Estimates from a network trained on simulations for materials that may not exist (not first-principles results)

- Na2Ca3PaS6 in C2/m: ML-DFT-r2SCAN effective mass of electrons 1.92 m0
- Pd8Pr7Sn10 in Cmmm: ML-DFT-r2SCAN ħω_p 2.70 eV
- Ge2W4S7O7 in P-1: ML-r2SCAN+U bulk modulus 31.3 GPa
- ML WS2 in contact with Tl(0001): ML-r2SCAN+rVV10 unrelaxed work of adhesion 0.44 J m-2
- Cu4Zr7S16 in R3m, (11-20) surface, from the bulk band edges: ML-DFT-r2SCAN valence band maximum below the vacuum level 5.51 eV
- NaMgSn2IF6 in P2/m: ML-DFT-r2SCAN (remark: without LO-TO splitting) maximum zone-center phonon frequency (no LO-TO splitting) 494 cm⁻¹
- SrOF in C2/m: ML-r2SCAN+U (remark: without LO-TO splitting) maximum zone-center phonon frequency (no LO-TO splitting) 882 cm⁻¹
- Hf3TaV8 in P3m1, (01-12) facet: ML-DFT-r2SCAN workfunction 3.80 eV